Values estimated by a neural network for possibly hypothetical materials

| compound | space group | functional | remark | result |
|---|---|---|---|---|
| MgNiSi | P63mc, hexagonal | ML-r²SCAN | - | Pugh's ratio B/G 1.88 |
| Bi2CoAlO6 | P21/c, monoclinic | ML-r2SCAN+U | - | V/N 11.0 Å^3/atom |
| TeO5 | C2, monoclinic | ML-r2SCAN and r2SCAN+rVV10 | - | ionic part of the relative permittivity 5.1 |
| Zn6N3H2Br | P-3m1, trigonal | ML-r²SCAN | - | cohesive energy 2.58 eV per atom |
| Hf6NbPd5 | Cmmm, orthorhombic | ML-r²SCAN | - | lowest plasmon frequency 12.7 eV |
| Rb2Si3PbW5O24 | R-3m | ML-r²SCAN | - | αe 3.9 |
| amorphous Al-Hf-O-N (cation ratio Al:Hf = 72:28, N/(N+O) = 0.37) | - | ML-r2SCAN+rVV10 | a learned potential made the glass | average nearest-neighbor bond length 1.939 Å |
| Na3LaAc2Se6 | C2/m, monoclinic | ML-r2SCAN+rVV10 shifted to the HSE06 gap | - | double refraction for 589 nm light 0.143 |
| Sr4Mg3Pd2 | C2/m, monoclinic | ML-r²SCAN | - | imaginary dielectric function ε2 (interband only) at 2 eV 6.9 |
| Ti3Ga6Sn2Bi4 | Pmmn | ML-r²SCAN | - | lowest bare plasma energy over all polarisations 2.39 eV |
| Ca2Al3IrSi4 | P-4m2 | ML-r²SCAN | - | characteristic Debye temperature Θ 391 K |
| La2Y6Ga2Cu | Pm | ML-r²SCAN | - | Poisson's coefficient ν 0.283 |
| Ir2NbAu9 | P4/mmm | ML-r²SCAN | - | shear wave velocity 1.27 km/s |
| CaSc2Cu2Ge2 | R-3m, rhombohedral | ML-r²SCAN | - | ρ × λ (worst axis) 76 ×10⁻¹⁶ Ω m² |
| C26H24Br2CuN4O8 | P-1, triclinic | ML-r2SCAN + spin-orbit coupling | - | linear-in-k valence-band spin-splitting parameter 0.0000 eV Å |
| Ti2AsPd2CuZn2 | R-3m, rhombohedral | ML-r²SCAN | - | magnetization M 0.000 μB/atom |
| Zr5RhPd2 | Pbam, orthorhombic | ML-r²SCAN | - | imaginary dielectric function ε2 (interband only) at 2 eV 20.5 |
| NiSr3 | Pnma | ML-r2SCAN+rVV10 | - | R_min at the reflectivity dip 52.1 % |
| SrZr4N6 | Cmcm | ML-r²SCAN | - | centroid of the phonon DOS 350 cm^-1 |
| C10H12N4OW | P-1, triclinic | ML-r2SCAN+rVV10 shifted to the HSE06 gap | - | lowest photon energy with direct absorption coefficient α_dir ≥ 10 μm⁻¹ 2.74 eV |
| Sc2GeSe | R-3m, rhombohedral | ML-r²SCAN | - | plasmonic figure of merit −ε′/ε″ at 633 nm 0.00 |
| LuZn3Hf3F21 | C2/c, monoclinic | ML-r²SCAN | - | αe 4.5 |
| ScTiPd | P4mm, tetragonal | ML-r²SCAN | - | ρ × λ (worst axis) 24.0 ×10⁻¹⁶ Ω m² |
| CoRhF6 | I-4, tetragonal | ML-r2SCAN+U+rVV10 | - | shear wave velocity 2.52 km/s |
| Ra2BiO4 | I4/mmm, tetragonal | ML-r²SCAN | - | ħω_p (max) 3.25 eV |
| rhombohedral Bi4Te3(10-11)/cubic LaAlO3(110) junction | - | ML-r2SCAN+rVV10 with HSE06 band edges | - | band offset CBM(Bi4Te3) − CBM(LaAlO3) -1.69 eV |
| CaTi(GaO3)2 | R-3, rhombohedral | ML-r2SCAN shifted to the HSE06 gap | - | long-wavelength birefringence 0.109 |
| Zr4AlIr12 | Im-3m, cubic | ML-r²SCAN | - | imaginary dielectric function ε2 (interband only) at 0.5 eV 58 |
| Pd3PtAu4 | I4/mmm, tetragonal | ML-r²SCAN | - | R_min at the reflectivity dip 52.4 % |
| W2ReNi | Fm-3m | ML-r²SCAN | - | maximum local magnetic moment 0.51 μB |
| Y2ZnCu2 | C2/c, monoclinic | ML-r²SCAN | - | imaginary dielectric function ε2 (interband only) at 1 eV 44.3 |
| Ti2Rh2IrPtAl2 | P-4m2 | ML-r²SCAN | - | characteristic Debye temperature Θ 283 K |